A fitted model's guesses for known or invented materials (not simulated directly)

We ran ML-DFT-r2SCAN on rhombohedral barium aluminum oxide (BaAl2O4) (R-3, rhombohedral) and found that its valence-band hole effective mass is 6.9 m_0.

When LiInS2 (I-42d) is calculated with ML-HSE06 with spin-orbit coupling where it matters, averaged at 300 K, over all directions, the HSE06 mean hole effective mass m_h* is 1.05 m_0.

We ran ML-DFT-r2SCAN on triclinic Cu3AsVO8 (P1, triclinic) and found that its valence-band hole effective mass is 9.1 m_0.

We ran ML-r²SCAN+rVV10 on Tb6IrI10 (P-1) and found that its valence-band hole effective mass is 1.98 m_0.